Surrogate-model predictions

At the ML-HSE06 level, a complex of Hf-site Cd and Cu at an interstitial site in baddeleyite-type HfO$_2$ shows an association energy (energy cost of separating the pair) for Cd$_\text{Hf}^{2-}$ + Cu$_\text{i}^{-}$ → (Cd$_\text{Hf}$-Cu$_\text{i}$)$^{3-}$ of 0.17 eV.
At the ML-HSE06 level, a complex of C-site Ge and Si-site Mg in 4H-CSi shows an association energy (energy cost of separating the pair) for Ge$_\text{C}^{+}$ + Mg$_\text{Si}^{+}$ → (Ge$_\text{C}$-Mg$_\text{Si}$)$^{2+}$ of 1.43 eV.
According to ML-predicted HSE06, a complex of Ti-site W and vanadium at an interstitial site in anatase O$_2$Ti (remark: shallow levels aren't counted) has a (5+/4+) thermodynamic transition level above the valence band edge of 2.5 eV.
At the ML-HSE06 level, a complex of B-site Sr and Fe at an interstitial site in c-BN (remark: shallow levels aren't counted) shows a (+/0) thermodynamic transition level above the valence band edge of 2.56 eV.
According to ML-predicted HSE06, interstitial Be next to interstitial F in wurtzite GaN [P63mc] has an association energy (energy cost of separating the pair) for E$_F$ = E$_v$ + E$_g$/2 of 1.62 eV.
According to ML-HSE06, a complex of a N vacancy and K at an interstitial site in sinoite (N$_2$OSi$_2$) has an association energy (energy cost of separating the pair) for V$_\text{N}^{0}$ + K$_\text{i}^{+}$ → (V$_\text{N}$-K$_\text{i}$)$^{+}$ of 1.02 eV.
At the estimated HSE06 level, a complex of O-site Si and Cr at an interstitial site in hexagonal La$_2$O$_3$ shows an association energy (energy cost of separating the pair) for Si$_\text{O}^{2-}$ + Cr$_\text{i}^{-}$ → (Si$_\text{O}$-Cr$_\text{i}$)$^{3-}$ of 0.6 eV.
At the ML-HSE06 level, Be migration by the vacancy mechanism in ZrO2 [P42/nmc] (tetragonal, on Zr's site, paired with a vacancy of Zr, charge -6) shows a migration barrier of 2.23 eV.